Machine-learning estimates, not calculations

formula; method; remark; work of separation per unit area [J m⁻²]
TiN(100) grown on YPt3(110); ML-estimated r²SCAN+rVV10; -; 2.8
MgPd(110) grown on Y5Ge3(10-10); ML-estimated r²SCAN+rVV10; -; 2.4
NiGe(001) grown on SrO(100); ML-estimated r²SCAN+rVV10; this method failed a lab check: work of separation; 0.9
RbN3(001) grown on NaBr(100); ML-estimated r²SCAN+rVV10; -; 0.2
ScSb(100) grown on LaOCl(001); ML-estimated r²SCAN+rVV10; this method failed a lab check: work of separation; 0.8
TlBiTe2(0001) grown on Nd2O2Te(103); ML-estimated r²SCAN+rVV10; -; 0.4
ThO2(111) grown on BiPO4(0001); ML-estimated r²SCAN+rVV10; -; 1
Ti3InN(100) grown on Mo(110); ML-estimated r²SCAN+rVV10; -; 4.2
TaB2(0001) grown on Co2FeAl(110); ML-estimated r²SCAN+rVV10; -; 5
TiGa3(112) grown on Ta2C(0001); ML-estimated r²SCAN+rVV10; -; 4.1
NbB(111) grown on In(101); ML-estimated r²SCAN+rVV10; -; 2.4
NbP(001) grown on RhSi(100); ML-estimated r²SCAN+rVV10; -; 4.4
Pm-3m Ti3InN(100) on P4/nmm BaHI(001); ML-estimated r²SCAN+rVV10; this method failed a lab check: work of separation; 0.4
NdTe(100) grown on VP(10-10); ML-estimated r²SCAN+rVV10; -; 1.4
Pnma HfSi(110) on Pm-3m NdCd(110); ML-estimated r²SCAN+rVV10; -; 2.4
I4/mmm NbPd3(112) on Fm-3m ThN(100); ML-estimated r²SCAN+rVV10; -; 2.7